Machine-learning estimates, not calculations

monoclinic ZrO2 in P21/c, Ca on Zr's site next to P on Zr's site
functional: ML-estimated HSE06
binding energy (positive if they attract) (Ca_Zr(-2) + P_Zr(-1) → Ca_Zr–P_Zr(-3)): 0.11 eV

rhombohedral LAO, Cd-C pair (Cd(Al)–Cᵢ)
functional: surrogate HSE06
binding energy (positive if they attract) (Cd_Al(-1) + C_i(-1) → Cd_Al–C_i(-2)): 0.18 eV

germanium (Ge), P-Ge pair (P(Ge)–Geᵢ)
functional: ML-estimated HSE06
binding energy (positive if they attract) (Fermi level at mid-gap): 0.55 eV

hexagonal La2O3 in P-3m1, As on La's site next to Ge on La's site
functional: ML-estimated HSE06
binding energy (positive if they attract) (As_La(0) + Ge_La(+1) → As_La–Ge_La(+1)): 0.57 eV

magnesia (MgO), Mg-Sn pair (MgO–SnMg)
functional: ML-predicted HSE06
binding energy (positive if they attract) (Mg_O(0) + Sn_Mg(+2) → Mg_O–Sn_Mg(+2)): 1.76 eV

gallium(III) nitride (GaN), Li-N pair (Li(Ga)–Nᵢ)
functional: ML-estimated HSE06
binding energy (positive if they attract) (Li_Ga(-2) + N_i(+1) → Li_Ga–N_i(-1)): 2.26 eV

zinc-blende GaAs in F-43m, Zr on Ga's site next to a vacancy of Ga
functional: ML-estimated HSE06
binding energy (positive if they attract) (Zr_Ga(+1) + v_Ga(-1) → Zr_Ga–v_Ga(0)): 0.54 eV

2H-molybdenum disulphide in P6₃/mmc, Ba-Re pair (BaMo–ReMo)
functional: ML-predicted HSE06
binding energy (positive if they attract) (Fermi level at mid-gap): 0.97 eV

HfO2 in Pca21, Si on O's site next to Ta on Hf's site
functional: ML-predicted HSE06
binding energy (positive if they attract) (Si_O(-2) + Ta_Hf(-3) → Si_O–Ta_Hf(-5)): 0.23 eV

theta-aluminum oxide in C2/m, Ga-W pair (GaO–WAl)
functional: surrogate HSE06
binding energy (positive if they attract) (Ga_O(+3) + W_Al(+3) → Ga_O–W_Al(+6)): -2.27 eV

HfZrO4 in Pc, C on O's site next to interstitial F, an ordered alloy
functional: estimated HSE06
binding energy (positive if they attract) (C_O(-2) + F_i(-1) → C_O–F_i(-3)): -0.06 eV

4H-silicon carbide in P6₃mc, F-Cu pair (F(C)–Cuᵢ)
functional: estimated HSE06
binding energy (positive if they attract) (between neutral defects): 2.46 eV